crystal & symmetry & system & functional & migration barrier [eV] \\
\hline
yttrium aluminum carbide Y5Al3C4 & P4/mbm, No. 127 & V_C migration, path: the easiest & ML-r2SCAN on a learned potential's paths & 2.9 \\
aluminum nickel gallium phosphide Al2Ni7GaP3 & I-4m2, No. 119 & interstitial Al diffusion, path: the easiest & ML-r2SCAN on a learned potential's paths & 1.0 \\
iron technetium oxide FeTcO4 & P21/c, No. 14 & V_O migration, ion charge: -2, path: the easiest & ML-r2SCAN on a learned potential's paths & 0.9 \\
lead platinum sulfide PbPtS & P213, No. 198 & interstitial Pb diffusion, ion charge: 1, path: the easiest & ML-r2SCAN on a learned potential's paths & 0.5 \\
Ba2N & R-3m & Ba migration by the vacancy mechanism, path: the easiest & ML-r2SCAN+rVV10 on a learned potential's paths & 0.6 \\
MnO & Fm-3m & O migration by the interstitial mechanism, charge: 3, path: the easiest & ML-r2SCAN+U on a learned potential's paths & 0.6 \\
rubidium hafnium telluride Rb4Hf11Te24 & P-31m, No. 162 & V_Hf migration, ion charge: 1, path: the easiest & ML-HSE06 on a learned potential's paths & 1.5 \\
MoNaO6P & P-1, No. 2 & V_O migration, ion charge: -2, path: the easiest & ML-r2SCAN on a learned potential's paths & 0.7 \\
barium calcium oxide Ba5CaO6 & C2/m, No. 12 & V_O migration, ion charge: -2, path: the easiest & ML-r2SCAN on a learned potential's paths & 0.8 \\
scandium aluminum oxide ScAl3O6 & R-3, No. 148 & interstitial Sc diffusion, ion charge: 2, path: the easiest & ML-HSE06 on a learned potential's paths & 2.1 \\
cubic AlPt3 & - & interstitial Pt diffusion, path: the easiest & ML-r2SCAN on a learned potential's paths & 0.6 \\
Au2CdSe3SiTe & Cm, No. 8 & interstitial Au diffusion, ion charge: 1, path: the easiest & ML-HSE06 on a learned potential's paths & 0.2 \\